Task: estimate the ML-r2SCAN+rVV10 with HSE06 band edges result for a NaTlO2(10-14)/SnO2(100) stack.
Answer: valence band offset ΔE_v (positive if lower in SnO2) 1.0 eV

Q: What does ML-r²SCAN give for Mg/Cu site exchange in Sn8Cu4Zr3Mg24 (R-3m) (charge: 0)?
A: The site-exchange energy for two neighboring atoms is 0.9 eV.

Q: What does ML-r²SCAN give for a (100) slab of Cr2TaAl2MnN6 (C2221)?
A: The E_surf is 2.3 J/m^2.

Task: estimate the ML-r2SCAN+D3 result for a-Se-Si-Ge (18 at.% Si and 10 at.% Ge, balance Se) (remark: a learned potential made the glass).
Answer: estimated band gap E_g excluding band-tail states 2.0 eV